# ML estimates for possibly hypothetical materials (not simulated directly)

Cu$_5$Pd$_6$Zr in Cmmm by ML-r²SCAN -> shear modulus 58 GPa
Mo$_4$MgHO$_9$ in P4/nmm by ML-r²SCAN+U -> m$_e$* 5.6 m_e
amorphous K$_{0.51}$Si$_{0.3}$Ca$_{0.19}$O$_x$ by ML-r²SCAN with HSE06's shift (remark: a learned potential made the glass; this method failed a lab check) -> predicted Tauc optical gap 4.88 eV
NiPtTaTe2 in P63mc by ML-r²SCAN+rVV10 -> predicted E$_g$ 0.00 eV
Cd$_2$TeAsP$_2$Se$_8$ in P2/m, calculated at 300 K by ML-r²SCAN+rVV10 -> lattice contribution to thermal conductivity in the isotopically pure limit 0.75 W/m-K
interface of Zn$_x$Cd$_{1-x}$Se (x = 0.4375) with In$_x$Al$_{1-x}$P (x = 0.75) on AlAs$_{0.0625}$Sb$_{0.9375}$(001) by ML-HSE06 + spin-orbit coupling (remark: this method failed a lab check) -> valence-band offset (Zn$_{0.4375}$Cd$_{0.5625}$Se minus In$_{0.75}$Al$_{0.25}$P) -0.38 eV
SnMn$_2$Cs in Pmmn, (001) slab by ML-r²SCAN -> E$_{vac}$ − E$_F$ 1.60 eV
Co2CuGe2 in Pnma, Cu and Co on each other's sites, charge: 0 by ML-r²SCAN -> site-exchange energy for two neighboring atoms 0.32 eV
crystalline Mo3VC4 on amorphous ZrO2 with 2 O/nm² between them by ML-r²SCAN (remark: a learned potential made the glass) -> unrelaxed work of adhesion 3.08 J m-2
MgBa$_2$NSb in Cmc2$_1$, Cr incorporated on the Mg sublattice by ML-r²SCAN+rVV10 with HSE06 band edges (remark: further charges may be stable) -> (0/-) acceptor level above the valence band 0.87 eV
Hf$_2$Au/AlGaN$_2$ (000$\bar{1}$) metal-semiconductor junction by ML-r²SCAN -> areal energy density of the interface -0.37 J m-2
Ni$_{15}$Co$_5$Cr$_4$ in Pbam by ML-r²SCAN, quasi-harmonic to first order -> average linear CTE at room temperature (r2SCAN) 11.6 10⁻⁶/K
AlBiSr$_2$O$_6$ in Fm$\bar{3}$m, (311) slab by ML-r²SCAN+rVV10 -> valence band maximum below the vacuum level 4.88 eV
Zn$_2$Ge$_3$O$_8$ in P4mm, (104) slab, from the bulk band edges by ML-HSE -> valence band maximum below the vacuum level 8.55 eV
WSeS in P-6m2, interstitial Cu by ML-DD-RSH-CAM (remark: further charges may be stable) -> (+/0) donor level above the valence band 1.16 eV
IrNi$_2$ in Immm, (132) slab by an ML model of the study of adsorption in HSE06 (starting from r²SCAN's structures) -> energy of adsorption of CO from the Heyd–Scuseria–Ernzerhof (HSE06) functional -2.13 eV
two-layer VOI$_2$ by ML-r²SCAN+rVV10 (remark: this method failed a lab check) -> interlayer separation energy 0.258 J m-2
Ti$_3$Si/a-ZrO$_2$ interface by ML-r²SCAN (remark: a learned potential made the glass) -> unrelaxed work of adhesion 3.94 J m-2
amorphous LaHfO$_x$ (La:Hf = 96:4) by ML-r²SCAN+rVV10 (remark: a learned potential made the glass) -> E$_{form}$ -3.66 eV atom⁻¹
Ta (110)/HfSi$_2$ (010) interface by ML-r²SCAN+rVV10 (remark: this method failed a lab check) -> work of interfacial separation 5.09 J m-2
NbP (001)/Cu$_2$WS$_4$ (001) stack by ML-r²SCAN+rVV10 with HSE06 band edges (remark: this method failed a lab check) -> n-type Schottky barrier height 0.80 eV
Be$_{10}$MgC$_4$N$_2$ in P$\bar{4}$m2, neutral missing N atom, N-rich by ML-r²SCAN -> formation energy 5.65 eV
Pt$_3$Co$_4$ in P$\bar{1}$ by ML-r²SCAN -> formation enthalpy -0.08 eV atom⁻¹
Ni26IrPt4AuGe30BAs in Pm, (210) surface by ML-r²SCAN -> surface energy σ 1.34 J m-2
PdSe$_2$ monolayer on a PdTe$_2$ electrode by ML-r²SCAN+rVV10 -> rigid work of separation 0.30 J m-2
PbIn4Te7 in Pmn21, V on In's site by ML-HSE (remark: further charges may be stable) -> (0/-) acceptor level above the valence band 1.09 eV
strontium trisulfide in P$\bar{4}$2$_1$m, interstitial H by ML-r²SCAN with HSE06 band edges (remark: further charges may be stable) -> (0/-) acceptor level above the valence band 1.22 eV
Np$_2$HfLa$_5$O$_{14}$ in C2/m by ML-HSE -> formation enthalpy -3.63 eV atom⁻¹
Sr$_2$H$_3$Br in P$\bar{3}$m1, (10$\bar{1}$1) slab by ML-r²SCAN -> valence band maximum below the vacuum level 4.18 eV
TiPt$_3$/6H-SiC (000$\bar{1}$) metal-semiconductor junction by ML-r²SCAN -> areal energy density of the interface 0.95 J m-2
phosphorene monolayer on an Os (0001) electrode by ML-r²SCAN+rVV10 with HSE06 band edges (remark: this method failed a lab check) -> n-type Schottky barrier height 0.45 eV
Au2HgZn2 in I4/mmm by ML-r²SCAN+rVV10 -> bulk elastic modulus 105 GPa